These calculated values have been blurred a little, so none is exact

| Formula | Space group | System | Method | Remark | Result |
|---|---|---|---|---|---|
| monoclinic HfO2 | P21/c | extra H atom between lattice sites as a nearest neighbour of one La atom in place of a host Hf atom | approximate HSE06 | - | energy gain upon La_Hf(-1) + H_i(-1) → La_Hf–H_i(-2) 0.3 eV |
| MgO | Fm-3m | Li_Mg-Ti_Mg complex | approximate HSE06 | - | thermodynamic charge transition level (0/-1) from the valence band 5.73 eV |
| 4H-SiC | - | 1NN complex of a single B atom replacing Si with the O_i defect | approximate HSE06 | B_Si–O_i can rearrange into a lower defect | energy lowering upon pairing, B_Si(-1) + O_i(0) → B_Si–O_i(-1) 1.51 eV |
| bulk 2H-MoS2 | - | V_Mo vacancy beside substitutional W on the Mo sublattice | approximate HSE06 | - | energy gain upon W_Mo(0) + v_Mo(-1) → W_Mo–v_Mo(-1) -0.39 eV |
| monoclinic ZrO2 | - | F interstitial next to one C atom in place of a host O atom | approximate HSE06 | C_O–F_i(-1) can rearrange into a lower defect; the host may rearrange around C_O–F_i(-1); C_O–F_i can rearrange into a lower defect; F_i can rearrange into a lower defect | binding energy (positive if they attract) (C_O(0) + F_i(-1) → C_O–F_i(-1)) 1.62 eV |
| InGaZnO4 | P2/m | V_In-V_O pair, an ordered alloy | approximate HSE06 | the host may rearrange around v_In–v_O(+2); a lower state of v_In–v_O(+2) may be missing | charge transition level (+2/0) below the conduction band minimum 1.98 eV |
| rutile GeO2 | - | F on O's site next to a vacancy of Ge | approximate HSE06 | F_O–v_Ge(+1) can rearrange into a lower defect; the host may rearrange around F_O–v_Ge(+1); the host may rearrange around F_O–v_Ge(0); F_O–v_Ge can rearrange into a lower defect | transition level above valence band (+1/0) 1.41 eV |
| α-Al2O3 | - | one C atom in place of a host O atom paired with Mg on the Al sublattice at nearest-neighbour distance | approximate HSE06 | - | complex binding energy, C_O(+3) + Mg_Al(-1) → C_O–Mg_Al(+2) 1.81 eV |
| HfZrO4 | Pc | substitutional gallium on the hafnium sublattice paired with gallium in place of one hafnium atom, an ordered alloy | approximate HSE06 | the host may rearrange around Ga_Hf–Ga_Hf(0) | defect-pair binding energy for Ga_Hf(0) + Ga_Hf(0) → Ga_Hf–Ga_Hf(0) 1.75 eV |
| cubic GaAs | - | substitutional Si on the As site immediately neighbouring a single Si atom replacing As | approximate HSE06 | - | charge-conserving binding energy for Si_As(-1) + Si_As(-1) + h⁺ → Si_As–Si_As(-1) -0.06 eV |
| wurtzite AlN | P63mc | C_N-H_i pair | approximate HSE06 | - | complex binding energy for total charge +1 0.95 eV |
| wurtzite BeO | - | Be vacancy next to a V_Be vacancy | approximate HSE06 | v_Be–v_Be(+1) can rearrange into a lower defect; the host may rearrange around v_Be–v_Be(+1); v_Be–v_Be can rearrange into a lower defect | fixed-charge binding energy for v_Be(0) + v_Be(+1) → v_Be–v_Be(+1) 0.71 eV |